Estimated by a model fitted to DFT

Formula & Theory & Ideal work of separation [J/m²] \\
\hline
La$_{2}$BiO$_{2}$(101) (I4/mmm) with a Tc(0001) (P6$_{3}$/mmc) overlayer & surrogate r2SCAN+rVV10 & 2.04 \\
Ti$_{2}$GaC(0001) (P6$_{3}$/mmc) with a Bi(0001) (R$\bar{3}$m) overlayer & surrogate r2SCAN+rVV10 & 2.05 \\
Cmc21 Mg2PN3(100) on Pnma GeS(100) & surrogate r2SCAN+rVV10 & 0.88 \\
Ti$_{2}$GaC(10$\bar{1}$0) (P6$_{3}$/mmc) with a K(110) (Im$\bar{3}$m) overlayer & surrogate r2SCAN+rVV10 & 0.73 \\